A fitted model's guesses for real and hypothetical materials (not calculations).

Calculations on a neutral calcium vacancy in orthorhombic CaPtGa (Pnma) (Ca-rich limit) with ML-r2SCAN yield a formation energy of 2.89 eV. Calculations on orthorhombic BaNa2CrSe4 (I222) with ML-r2SCAN yield a hole mass of 1.67 m_e. With ML-r2SCAN, we obtain for Y3Au2 in contact with BP(001) an interface energy of -0.22 J/m². Calculations on Ca2Fe3Co10O20 (P2) with ML-r2SCAN+U+rVV10 yield a predicted band gap of 0.88 eV. Calculations on InAs/GaP0.1875As0.8125, strained to In0.9625Ga0.0375P (110) with ML-HSE06 with spin–orbit coupling (remark: this method failed a lab check) yield a hole barrier from the first layer into the second of 0.16 eV. Calculations on a (10-11)-oriented rhombohedral PtS2 surface (R-3m) with ML-r2SCAN+rVV10 yield an ionization energy of 5.93 eV. Calculations on the (100) surface of LaGa2Ge2 (P4/nmm) with ML-r2SCAN+rVV10 yield a surface energy of 0.70 J/m². Calculations on β-Al0.5In0.25Ga1.25O3/β-In0.25Al0.75GaO3, strained to β-Al1.5In0.25Ga0.25O3 (−201) with an ML model of a dielectric-dependent hybrid with spin–orbit coupling (remark: this method failed a lab check) yield an electron barrier from the first layer into the second of 0.26 eV.